Estimates, from a fitted model

Columns: ML-estimated band gap [electron volts]; ML-estimated enthalpy of formation [eV/atom]; ML-estimated volume per atom [Å³]; ML-estimated highest optical phonon frequency [cm⁻¹]
Bi0.57Dy0.43VO4 = 2.6, -2.46, 13.80, 896
Zn0.8Ca0.2S [P63mc] = 3.6, -1.28, 20.9, 359
Cs0.5K2.5Sb = 1.1, -0.53, 39.8, 125
Li3Bi3Au2Se7I4 = 1.1, -0.53, 27.9, 312
Li2CdS2 = 3.2, -1.21, 18.64, 368
GaSb0.73As0.27 [F-43m, no. 216] = 0.66, -0.26, 26.8, 250
Nd2W6Cu4Pt2O23 = 1.8, -2.05, 13.29, 909
Sr1.69La0.31RhO4 = 0.9, -2.37, 14.04, 703